Surrogate-model predictions for possibly hypothetical materials:

[ML-DFT (r2SCAN)] TaZrLi4 intermetallic (I4/mcm): formation energy from the elements = 0.19 eV atom⁻¹
[ML-DFT (r2SCAN)] Y3Ir2PtSn3 intermetallic (P-62m): formation energy from the elements = -0.99 eV atom⁻¹
[ML-r2SCAN+rVV10] zirconium titanium telluride (ZrTiTe3) (I41md): formation energy from the elements = -0.95 eV atom⁻¹
[ML-r2SCAN+rVV10] tantalum rhenium phosphide (Ta2ReP2) (P4mm): formation energy from the elements = -0.62 eV atom⁻¹